Machine-learning estimates, not calculations

We ran ML-r²SCAN+rVV10 on the cubic TiRu(110)/MAX-phase V₂GaC(10-10) interface and found that its W_sep is 2.9 J/m^2. We ran ML-r²SCAN+rVV10 on Fm-3m Al(100) on Fm-3m Pt(110) and found that its W_sep is 5.36 J/m^2. We ran ML-r²SCAN+rVV10 on the FeB-type ZrGe(110)/tetragonal Ta₂B(001) interface and found that its W_sep is 3.26 J/m^2. We ran ML-r²SCAN+rVV10 on the cubic LaMg₂(100)/cubic ZrRh₃(100) interface and found that its W_sep is 3.76 J/m^2. When Pm-3m HfRu(110) on Fd-3m MgAl2O4(110) is calculated with ML-r²SCAN+rVV10 (remark: this method failed a lab check: work of separation), the W_sep is 2 J/m^2. We ran ML-r²SCAN+rVV10 on the tetragonal BaHfN₂(001)/monoclinic Al₂O₃(100) interface and found that its W_sep is 0.71 J/m^2. We ran ML-r²SCAN+rVV10 on I-4 Zr3Te(110) on Fm-3m NaBr(100) (remark: this method failed a lab check: work of separation) and found that its W_sep is 0.63 J/m^2. We ran ML-r²SCAN+rVV10 on the antifluorite Na₂O(111)/rhombohedral NaInS₂(10-11) interface and found that its W_sep is 0.5 J/m^2. When the tetragonal MoSi₂(001)/cubic Fe(110) interface is calculated with ML-r²SCAN+rVV10, the W_sep is 4.48 J/m^2. We ran ML-r²SCAN+rVV10 on the tetragonal Sn(110)/bcc W(110) interface and found that its W_sep is 3.2 J/m^2. We ran ML-r²SCAN+rVV10 on Im-3m Cr(110) on P4/mmm PdHg(111) and found that its W_sep is 3.31 J/m^2. We ran ML-r²SCAN+rVV10 on the tetragonal AcOCl(001)/rhombohedral LaAlO₃(01-12) interface and found that its W_sep is 0.51 J/m^2. We ran ML-r²SCAN+rVV10 on P6/mmm HfB2(10-11) on I-42d AgGaSe2(101) (remark: this method failed a lab check: work of separation) and found that its W_sep is 1.58 J/m^2. We ran ML-r²SCAN+rVV10 on the hexagonal Ru(10-10)/hexagonal Pt₂Si₃(0001) interface and found that its W_sep is 4.15 J/m^2. When the orthorhombic RuSb₂(110)/tetragonal HfO₂(100) interface is calculated with ML-r²SCAN+rVV10, the W_sep is 0.7 J/m^2. We ran ML-r²SCAN+rVV10 on the orthorhombic Pd₇Se₄(110)/rhombohedral AgScO₂(0001) interface (remark: this method failed a lab check: work of separation) and found that its W_sep is 1.84 J/m^2. When the fcc Cu(111)/rhombohedral Te₄O₉(0001) interface is calculated with ML-r²SCAN+rVV10 (remark: this method failed a lab check: work of separation), the W_sep is 1.02 J/m^2. We ran ML-r²SCAN+rVV10 on the spinel Mg₂GeO₄(110)/tetragonal CuInSe₂(110) interface and found that its W_sep is 1.35 J/m^2. When the tetragonal V₅Si₃(100)/bcc Mo(110) interface is calculated with ML-r²SCAN+rVV10, the W_sep is 4.78 J/m^2. We ran ML-r²SCAN+rVV10 on the tetragonal Cu₂ZnGeS₄(110)/cubic YNiBi(110) interface and found that its W_sep is 1.42 J/m^2. When the fcc Pd(110)/cubic ZnGa₂O₄(110) interface is calculated with ML-r²SCAN+rVV10 (remark: this method failed a lab check: work of separation), the W_sep is 1.5 J/m^2. We ran ML-r²SCAN+rVV10 on the CuAu(101)/fluorite-type CoSi₂(111) interface (remark: this method has passed no lab check, and failed one on pairs that react) and found that its W_sep is 2.84 J/m^2. When P21/m Ir4Si5(100) on P63/mmc Nd(0001) is calculated with ML-r²SCAN+rVV10, the W_sep is 3.29 J/m^2. When Cmcm HfTe5(010) on P-3m1 La2O3(01-11) is calculated with ML-r²SCAN+rVV10 (remark: this method failed a lab check: work of separation), the W_sep is 0.39 J/m^2. When the fcc Co(111)/hexagonal NaO(10-10) interface is calculated with ML-r²SCAN+rVV10 (remark: this method failed a lab check: work of separation), the W_sep is 2.79 J/m^2. When the rhombohedral CaGa₂As₂(10-14)/monoclinic Y₂SiO₅(11-1) interface is calculated with ML-r²SCAN+rVV10, the W_sep is 1.25 J/m^2. When the cubic Mo₃Si(110)/fcc Ac(111) interface is calculated with ML-r²SCAN+rVV10, the W_sep is 3.01 J/m^2. When Pm-3n V3Sb(111) on P63mc InN(10-10) is calculated with ML-r²SCAN+rVV10 (remark: this method failed a lab check: work of separation), the W_sep is 3.42 J/m^2. When the B2 VTc(111)/cubic CuCl(110) interface is calculated with ML-r²SCAN+rVV10 (remark: this method failed a lab check: work of separation), the W_sep is 2.35 J/m^2. We ran ML-r²SCAN+rVV10 on the hexagonal Zr₅Si₃(0001)/Heusler Co₂FeGa(111) interface and found that its W_sep is 4.16 J/m^2. When the stannite Cu₂CdSnTe₄(001)/rock-salt LiI(100) interface is calculated with ML-r²SCAN+rVV10, the W_sep is 0.38 J/m^2. When the RuAl(110)/Ti-terminated 312 MAX-type Ti₃SiC₂(0001) interface is calculated with ML-r²SCAN+rVV10 (remark: this method has passed no lab check, and failed one on pairs that react), the W_sep is 4.92 J/m^2.